Estimates for ideal, clean interfaces

We ran ML-predicted r²SCAN+rVV10 on rhombohedral MgCN₂(011̄2) covered by tetragonal Ca₂ZnN₂(110) and found that its work of separation W_sep is 0.66 J m-2.

When Pm-3m RuAl(100) on C2/m TaSb2(10-1) is calculated with ML-predicted r²SCAN+rVV10, the work of separation W_sep is 3.87 J m-2.

When hexagonal AuSn(0001) covered by CrB-type NiB(111) is calculated with ML-predicted r²SCAN+rVV10, the work of separation W_sep is 2.11 J m-2.

When P4/mmm FePd(101) on P6/mmm La10Si8O3(10-10) is calculated with ML-predicted r²SCAN+rVV10, the work of separation W_sep is 2.71 J m-2.

We ran ML-predicted r²SCAN+rVV10 on tetragonal Zr₃GeO₈(001) covered by tetragonal ZrSiS(001) (remark: this method failed a lab check: work of separation) and found that its work of separation W_sep is 1.67 J m-2.

When rhombohedral SrNiF₆(112̄0) covered by orthorhombic Ca₂SiO₄(100) is calculated with ML-predicted r²SCAN+rVV10, the work of separation W_sep is 0.9 J m-2.

When cubic CuI(100) covered by cubic GeTe(100) is calculated with ML-predicted r²SCAN+rVV10, the work of separation W_sep is 0.49 J m-2.

When cubic MgSe(100) covered by orthorhombic Na₃AgO₂(001) is calculated with ML-predicted r²SCAN+rVV10, the work of separation W_sep is 0.48 J m-2.

When oP₁₀-CrB₄(001) covered by cubic YH₂(111) is calculated with ML-predicted r²SCAN+rVV10, the work of separation W_sep is 2.51 J m-2.

When kesterite Cu₂ZnSnS₄(001) covered by tetragonal AlGaAs₂(001) [zincblende (100)] is calculated with ML-predicted r²SCAN+rVV10, the work of separation W_sep is 1.49 J m-2.

We ran ML-predicted r²SCAN+rVV10 on Ce(111) on MoB₂(101̄4) (remark: this method has passed no lab check, and failed one on pairs that react) and found that its work of separation W_sep is 3.51 J m-2.

We ran ML-predicted r²SCAN+rVV10 on TiO₂(101) (I4₁/amd) covered by SiC(110) (F4̄3m) and found that its work of separation W_sep is 1.74 J m-2.

When I4/mcm W5Si3(100) on P-6m2 WN(0001) is calculated with ML-predicted r²SCAN+rVV10, the work of separation W_sep is 3.98 J m-2.

We ran ML-predicted r²SCAN+rVV10 on anti-ThCr2Si2-type Gd₂BiO₂(001) covered by rhombohedral Bi₄Se₃(0001) and found that its work of separation W_sep is 2.1 J m-2.

When fcc Au(111) covered by monoclinic NbAs₂(201̄) is calculated with ML-predicted r²SCAN+rVV10, the work of separation W_sep is 1.88 J m-2.

When C2/c Ta6S(001) on R-3m PtCoO2(0001) is calculated with ML-predicted r²SCAN+rVV10, the work of separation W_sep is 7.32 J m-2.

When cementite-type Cr₃C(010) covered by Heusler Co₂FeSi(111) is calculated with ML-predicted r²SCAN+rVV10, the work of separation W_sep is 6.04 J m-2.

We ran ML-predicted r²SCAN+rVV10 on cubic DyH₂(111) covered by AuCu3-type TmIn₃(110) and found that its work of separation W_sep is 1.44 J m-2.

We ran ML-predicted r²SCAN+rVV10 on P-3m1 PtTe2(0001) on Pm-3m RuAl(100) and found that its work of separation W_sep is 2.62 J m-2.

We ran ML-predicted r²SCAN+rVV10 on tetragonal V₈N(100) covered by hexagonal NbN(101̄2) and found that its work of separation W_sep is 5.15 J m-2.

We ran ML-predicted r²SCAN+rVV10 on orthorhombic BaGeO₃(001) covered by fcc Pb(111) (remark: this method failed a lab check: work of separation) and found that its work of separation W_sep is 0.48 J m-2.

When cubic AlAs(110) covered by tetragonal V₈N(110) is calculated with ML-predicted r²SCAN+rVV10 (remark: this method failed a lab check: work of separation), the work of separation W_sep is 2.65 J m-2.

We ran ML-predicted r²SCAN+rVV10 on hexagonal K₃Sb(0001) covered by hexagonal K₃Bi(0001) and found that its work of separation W_sep is 0.51 J m-2.

When rhombohedral LaCuO₃(112̄0) covered by hexagonal Zr₅Si₃(101̄0) is calculated with ML-predicted r²SCAN+rVV10, the work of separation W_sep is 6.53 J m-2.

We ran ML-predicted r²SCAN+rVV10 on 1T-PdTe₂(0001) covered by tetragonal Hf₂Ge(211) and found that its work of separation W_sep is 1.88 J m-2.

We ran ML-predicted r²SCAN+rVV10 on tetragonal CoGa₃(100) covered by cubic Sc₃InN(100) and found that its work of separation W_sep is 2.66 J m-2.

We ran ML-predicted r²SCAN+rVV10 on cubic BaZrO₃(100) covered by pyrite-type PdAs₂(100) (remark: this method failed a lab check: work of separation) and found that its work of separation W_sep is 0.84 J m-2.

We ran ML-predicted r²SCAN+rVV10 on Li(110) on LaScO3(001) (orthorhombic perovskite structure) (remark: this method failed a lab check: a work of adhesion's change between two substrates) and found that its work of separation W_sep is 1.14 J m-2.

We ran ML-predicted r²SCAN+rVV10 on Mg(0001) on MoSi-ended Mo3Si(001) (A15 structure) (remark: this method has passed no lab check, and failed one on pairs that react) and found that its work of separation W_sep is 2.2 J m-2.

We ran ML-predicted r²SCAN+rVV10 on tetragonal YSi₂(001) covered by rhombohedral Sb(011̄5) and found that its work of separation W_sep is 0.81 J m-2.

We ran ML-predicted r²SCAN+rVV10 on I4/mmm TiAl3(101) on Pm-3m TbZn(100) and found that its work of separation W_sep is 3.07 J m-2.

When TiSi₂(111) (Fddd) covered by CrB-type NiB(110) is calculated with ML-predicted r²SCAN+rVV10, the work of separation W_sep is 3.54 J m-2.